Rough figures, taken from calculations and perturbed at random

Task: estimate the approximate HSE06 result for C on Si's site next to interstitial O in 4H-SiC (space group P63mc) (remark: C_Si–O_i(+1) can rearrange into a lower defect; C_Si–O_i can rearrange into a lower defect).
Answer: Eb for C_{Si}^0 + O_{i}^+1 ⇌ (C_{Si}-O_{i})^+1 (positive = bound) 1.82 eV

Q: What does approximate HSE06 give for a Zn_{Ga}-Li_{i} pair in wurtzite GaN?
A: The Eb for Fermi level at the conduction band minimum (positive = bound) is 0.63 eV.